formula	space group	case	functional	remark	result
orthorhombic LiGaSe2	Pna21, #33	-	ML-r2SCAN shifted to the HSE06 gap	-	energy at which direct absorption first reaches 10 per micrometre 3.88 eV
orthorhombic AgBi2InS5	Cmc21, #36	H at an interstitial site, at the chemical potential limit most favorable to the defect	ML-r2SCAN with HSE06 band edges	further charges may be stable	formation energy E_f of the defect with charge +1 for a Fermi level at the top of the valence band -0.04 eV
orthorhombic Sr4Ta3In5Ir2W	Pmmm, #47	-	ML-r2SCAN	-	interband ε2 at 1.5 eV 22.6
Sr2NiMn3	Fmmm	-	ML-r2SCAN	-	interband ε2 at 1.5 eV 17.8
tetragonal CeYCu2O2Te2	P4mm, #99	Y-site P	ML-r2SCAN, against HSE06's band edges	-	trap depth of the deepest defect level, relative to the nearest band edge 0.69 eV
MgBr2(0001)/SnO(001), fit 2	-	-	ML-r2SCAN+rVV10 with HSE06 band edges	-	conduction band offset (MgBr2 relative to SnO) 1.62 eV
tetragonal VRh5Sn4	P4/mmm, #123	-	ML-r2SCAN	-	reflectivity (650 nm) 54.7 %
orthorhombic Sc2Ti2GaRu	Pmma, #51	-	ML-r2SCAN	-	interband ε2 at 1.5 eV 27.4
Hf6P2S	C2/m	-	ML-r2SCAN	-	DOS(EF) 0.548 per eV per atom
monoclinic Sr2CoGe2	C2/m, #12	-	ML-r2SCAN	-	saturation magnetic polarisation Js 0.000 T
monoclinic NiFeP2O7	C2, #5	-	ML-r2SCAN+U shifted to the HSE06 gap	-	birefringence at a wavelength of 589 nm 0.027
hexagonal ordered W0.25Mo0.75S2	P-6m2, #187	300 K	ML-r2SCAN+rVV10	-	median group velocity vg of the heat carriers 3.50 km/s
orthorhombic Th12Zr3Fe2Co2Pt5	Cmm2, #35	-	ML-r2SCAN	-	reflectivity (650 nm) 62.3 %
cubic Cu3Ga	Pm-3m, #221	-	ML-r2SCAN	-	interband ε2 at 3 eV 8.6
YHfRe3Au	P2/m	-	ML-r2SCAN	-	elastic modulus c12 153 GPa
cubic K2CaPuO6	Fm-3m, #225	300 K	ML-r2SCAN	-	frequency ω at which the normalized cumulative κL reaches 90% 245 1/cm